Machine-learning estimates, not calculations

Crystal; Method; Remark; Work of separation [J/m²]
Pnma PtSi(100) on a P-3m1 La2O2Se(0001) substrate; estimated r²SCAN+rVV10; this method failed a lab check: work of separation; 1.82
Im-3m Ta(110) on a Pnnm CaBr2(010) substrate; estimated r²SCAN+rVV10; this method failed a lab check: work of separation; 0.72
P63/mmc TaS2(0001) on I-42d AgAlSe2(110); estimated r²SCAN+rVV10; this method failed a lab check: work of separation; 0.26
NiGe(111) covered by NiAl(110); estimated r²SCAN+rVV10; this method has passed no lab check, and failed one on pairs that react; 2.62
Fd-3m Bi2Ru2O7(100) on a Pnma TiSi(110) substrate; estimated r²SCAN+rVV10; -; 2.46
I41/a SrZnF4(101) on Fd-3m Si(100); estimated r²SCAN+rVV10; -; 1.35
Cmcm Gd3NbO7(010) on a Fm-3m BaS(100) substrate; estimated r²SCAN+rVV10; -; 0.59
P63/mmc ZrNi3(0001) on I4/mmm OsAl2(101); estimated r²SCAN+rVV10; this method failed a lab check: work of separation; 4.13